Predictions of a model fitted to DFT for known or invented materials (not calculations):

When Y and S on each other's sites in Y6BSe3S2 (C2/m) (charge: 0) is calculated with ML-r2SCAN, the energy to exchange two nearby atoms is 7.55 eV.
When amorphous Zr64Ta19La17 oxide is calculated with ML-r2SCAN+rVV10 (remark: a learned potential made the glass), the formation energy is -3.58 eV/atom.
When a-Ti0.52Y0.37Hf0.11O1.815 is calculated with ML-r2SCAN with HSE06's shift (remark: a learned potential made the glass; this method failed a lab check), the predicted Tauc gap is 4.32 eV.
When the (0001) surface of MgLaSn2 (P-3m1) is calculated with ML-r2SCAN, the work function is 3.37 eV.
We ran ML-r2SCAN+rVV10 on orthorhombic NiGe(001) deposited on orthorhombic SrTiO3(100), lattice match 3 (remark: this method failed a lab check) and found that its work of separation is 1.10 J/m².
We ran ML-HSE06 on monoclinic Ba2LaYBi2O8 (No. 9) and found that its predicted band gap is 3.38 eV.
When rhombohedral Li2CuIn2 (No. 166) is calculated with ML-r2SCAN, the plasma frequency is 6.54 eV.
When tetragonal Ta3In2Mo3Se10Br6 (No. 123) is calculated with ML-r2SCAN, the shear modulus is 14.0 GPa.